* ZnHfO3 (R3c), (11-20)-oriented surface: ML-r2SCAN energy of occupied surface states above the valence band maximum 0.6 eV
* Cs3NpO2F4 (C2/c), (001) surface: ML-r²SCAN+rVV10 energy of occupied surface states above the valence band maximum 0.19 eV